Estimates, from a fitted model

# ML-estimated melting point [kelvin]; ML-estimated enthalpy of formation from the elements [eV/at.]; ML-estimated Young's modulus [gigapascals]; ML-estimated bulk modulus B [GPa]; ML-estimated Debye temperature [K]
Li2NiH4: 774, -0.30, 69, 41.0, 529
Sr4TiMn2O10: 1914, -2.9, 190, 132, 481
Si2SbBr13: 354, -0.72, 12, 8.4, 114
La2Er4Ti6O21: 1979, -3.6, 230, 178, 499
Hf0.51Pr0.49O1.9: 2531, -3.8, 240, 181, 452
SrWO3: 2102, -2.6, 220, 192, 437
AlCa (#123): 1173, -0.29, 57, 39.7, 374
IN: 346, 0.57, 16, 10.0, 120
Ga2Co3Se2: 1153, -0.40, 120, 88, 321
TeAuI3Cl4: 440, -0.35, 16, 12.6, 111
MnSbPt2: 1417, -0.48, 79, 147, 167
As9Cl2: 571, -0.16, 31, 18.9, 193
Mo5N3: 2089, -0.34, 340, 342, 502
TeCo: 1293, -0.20, 110, 81, 266
ReAgSe4: 1009, -0.25, 48, 44.5, 173
C6Br6: 574, 0.10, 16, 12.1, 168